At the ML-r2SCAN with hybrid band edges level, a-CaBaO2 deposited on GaN (remark: a learned potential made the glass; this method failed a lab check) shows an electron barrier of 0.96 eV.